A fitted model's guesses for real and hypothetical materials:

ML-HSE gives Pb₂ZnO₂Cl₂ (#12) a n of 2.11.
ML-HSE predicts that TlTeF5 (Pnma) has a n of 1.628.
ML-r²SCAN gives GaSiO₃ (#162) a n of 1.81.
ML-PBEsol+U, on the structure from r2SCAN, of the electrons alone, at long wavelengths gives Tl₂FeSnTe₄ (#121) a n of 3.97.
ML-HSE predicts that RbAg₂TaSe₄ (#40) has a n of 2.18.
ML-r2SCAN and r2SCAN+rVV10 predicts that Ba₃As₄ (#43) has a n of 3.10.
ML-HSE06, of the electrons alone, at long wavelengths gives TaAs₄O₈F (#99) a n of 1.80.
ML-r²SCAN gives KMoS₂ (#194) a n of 2.84.
ML-HSE gives Na₂CuAs (#63) a n of 2.90.
ML-r²SCAN predicts that Sr₂Fe₂O₂S₃ (#12) has a n of 2.55.
ML-r²SCAN predicts that Ca₆SnO₈ (#225) has a n of 1.82.
ML-r²SCAN predicts that CsBeAsO4 (Pna21) has a n of 1.663.
ML-r2SCAN and r2SCAN+rVV10 gives GdSiSe₃ (#14) a n of 2.75.
ML-r²SCAN gives BInN₂ (#17) a n of 2.30.
ML-r2SCAN and r2SCAN+rVV10 gives LaPS4 (P-1) a n of 2.24.
ML-HSE gives CaInGaF₆ (#25) a n of 1.566.